Compound; Symmetry; Method; Modulus of elasticity in shear [GPa]
Nb5Ru3Na8O24; Pm-3m, #221; ML-r²SCAN; 115